crystal	symmetry	functional	average LO phonon energy [meV]
LiTa<sub>2</sub>TiVSnO<sub>11</sub>	P-1	ML-DFT (r2SCAN)	74.1
SrGe<sub>2</sub>O<sub>5</sub>	P-1	ML-DFT (r2SCAN)	63.8
MgB2C2	Cmce	ML-DFT (r2SCAN)	70.4
CaZn(GeO<sub>3</sub>)<sub>2</sub>	R-3	ML-DFT (r2SCAN)	68.4
Na3Ho2Br9	R-3c	ML-r²SCAN+rVV10 and r²SCAN	21.1
BaW<sub>2</sub>O<sub>6</sub>(SeO<sub>3</sub>)	P2<sub>1</sub>	ML-DFT (r2SCAN)	50.3
Hf<sub>2</sub>SeS<sub>3</sub>	P-3m1	ML-r²SCAN+rVV10 and r²SCAN	32.1
TlCuHfS3	Cmcm	ML-DFT (r2SCAN)	23.2
Cu<sub>2</sub>BeGeS<sub>4</sub>	Pmn2<sub>1</sub>	ML-DFT (r2SCAN)	46.5
N<sub>14</sub>H<sub>10</sub>O<sub>6</sub>U	C2/m	ML-r²SCAN+rVV10 and r²SCAN	53.2
KCuZn<sub>2</sub>(BO<sub>3</sub>)<sub>2</sub>F	P-31c	ML-DFT (r2SCAN)	50.5
RbAu(WO<sub>4</sub>)<sub>2</sub>	P-1	ML-DFT (r2SCAN)	45.3
LiTmGeO<sub>4</sub>	Pnma	ML-DFT (r2SCAN)	63.0
Rb<sub>2</sub>CN<sub>2</sub>	C2/m	ML-DFT (r2SCAN)	30.9
Sr<sub>2</sub>YAlO<sub>5</sub>	Cmc2<sub>1</sub>	ML-DFT (r2SCAN)	60.2
Mg<sub>2</sub>Ag<sub>3</sub>AsO<sub>6</sub>	P321	ML-DFT (r2SCAN)	61.3
Nd<sub>3</sub>Si<sub>2</sub>Te<sub>8</sub>Br	C2/c	ML-DFT (r2SCAN)	15.7
CsTbCdTe3	Cmcm	ML-r²SCAN+rVV10 and r²SCAN	16.2
SrCa<sub>2</sub>O<sub>3</sub>	P-3m1	ML-r²SCAN+rVV10 and r²SCAN	65.9
YbOBr	P4/nmm	ML-DFT (r2SCAN)	31.6
BGaS<sub>2</sub>	Cc	ML-DFT (r2SCAN)	36.3
Sr7NbSi2N9	P21/m	ML-DFT (r2SCAN)	46.7
Ba₄TeSeS₂	I-42m, No. 121	ML-r²SCAN+rVV10 and r²SCAN	24.2
AgAlTeS	I2<sub>1</sub>2<sub>1</sub>2<sub>1</sub>	ML-DFT (r2SCAN)	33.1